Surrogate-model predictions

Task: estimate the estimated r2SCAN+rVV10 result for P63/mcm Zr5Ge3(0001) on R-3m Ge4As2Te7(0001) (remark: this method failed a lab check: work of separation).
Answer: separation work 2.5 J/m²

Task: estimate the estimated r2SCAN+rVV10 result for rhombohedral CuRhO2(10-14) with a cubic Yb(111) overlayer (remark: this method failed a lab check: work of separation).
Answer: separation work 4.3 J/m²